- trigonal Ti<sub>24</sub>ZnCo<sub>15</sub>Pd<sub>3</sub>Rh<sub>5</sub> (P-31m): ML-r²SCAN plasma energy ħω_p 2.47 eV
- monoclinic CoNi<sub>2</sub>PdY (Cm): ML-r²SCAN plasma energy ħω_p 3.39 eV
- cubic BaAgGa (P2<sub>1</sub>3): ML-r²SCAN plasma energy ħω_p 1.55 eV
- ZrTi4Ga2FeCo8 (R-3m): ML-r²SCAN plasma energy ħω_p 2.73 eV
- La2SiAs (Cmcm): ML-r²SCAN plasma energy ħω_p 2.30 eV
- tetragonal AcRhAsN (P4/nmm): ML-r²SCAN plasma energy ħω_p 2.77 eV
- tetragonal Sc<sub>4</sub>Fe<sub>3</sub>Y (P4/mmm): ML-r²SCAN plasma energy ħω_p 3.06 eV
- SrHfGa7Ni10Ge7 (Imm2): ML-r²SCAN plasma energy ħω_p 3.06 eV
- hexagonal La<sub>2</sub>Ni<sub>3</sub>Ga (P6<sub>3</sub>/mmc): ML-r²SCAN plasma energy ħω_p 3.23 eV
- orthorhombic La<sub>3</sub>Pd<sub>7</sub>Ga<sub>4</sub> (Cmmm): ML-r²SCAN plasma energy ħω_p 3.09 eV
- monoclinic ScHfTa<sub>2</sub>C<sub>4</sub> (P2/m): ML-r²SCAN plasma energy ħω_p 5.34 eV
- trigonal CaY<sub>2</sub>Se<sub>3</sub> (P-3m1): ML-r²SCAN plasma energy ħω_p 3.64 eV
- cubic Ti<sub>8</sub>Mo<sub>3</sub>Al<sub>5</sub> (Pm-3m): ML-r²SCAN plasma energy ħω_p 2.27 eV
- tetragonal MgV<sub>4</sub>Rh<sub>5</sub> (P4/mmm): ML-r²SCAN, from the Fermi surface average plasma frequency 4.26 eV
- hexagonal Ca<sub>5</sub>FePb<sub>3</sub> (P6<sub>3</sub>/mcm): ML-r²SCAN plasma energy ħω_p 2.04 eV
- tetragonal MgAgInAl (P4/mbm): ML-r²SCAN plasma energy ħω_p 7.70 eV
- tetragonal ErMo<sub>2</sub>Al<sub>4</sub> (I4/mmm): ML-r²SCAN plasma energy ħω_p 3.59 eV
- BaPd5Pt6 (Immm): ML-r²SCAN plasma energy ħω_p 3.43 eV
- Sc2MgAu4Zn (R-3m): ML-r²SCAN plasma energy ħω_p 5.55 eV
- TiVMnCo (P4mm): ML-r²SCAN plasma energy ħω_p 3.72 eV
- Pt3ZnB2 (Pmma): ML-r²SCAN plasma energy ħω_p 4.12 eV
- TbTi8Pd9WAu3 (P-1): ML-r²SCAN plasma energy ħω_p 2.36 eV
- monoclinic MnV<sub>11</sub>N<sub>6</sub>H<sub>2</sub> (Pm): ML-r²SCAN plasma energy ħω_p 2.51 eV
- rhombohedral Pt<sub>3</sub>TeSe<sub>3</sub> (R3m): ML-r²SCAN plasma energy ħω_p 3.49 eV
- Hf6Sc3B6Au4N7 (P4/mmm): ML-r²SCAN plasma energy ħω_p 3.80 eV
- orthorhombic Zr<sub>2</sub>Zn<sub>2</sub>Al (Cmmm): ML-r²SCAN plasma energy ħω_p 3.43 eV
- cubic Sc<sub>3</sub>BiI<sub>3</sub> (I4<sub>1</sub>32): ML-r²SCAN+rVV10 plasma energy ħω_p 1.88 eV
- tetragonal Sc<sub>12</sub>Al<sub>6</sub>In<sub>3</sub>Co<sub>2</sub>Ni (P4mm): ML-r²SCAN plasma energy ħω_p 2.54 eV
- tetragonal ZnCoSi<sub>4</sub> (I4/mcm): ML-r²SCAN plasma energy ħω_p 4.08 eV
- tetragonal Mg<sub>3</sub>HfPd<sub>4</sub> (I4/mmm): ML-r²SCAN plasma energy ħω_p 5.57 eV
- tetragonal Hf<sub>4</sub>WN<sub>4</sub> (I4/m): ML-r²SCAN plasma energy ħω_p 3.67 eV
- Ti12Tc2RuAu3 (P-3m1): ML-r²SCAN plasma energy ħω_p 2.30 eV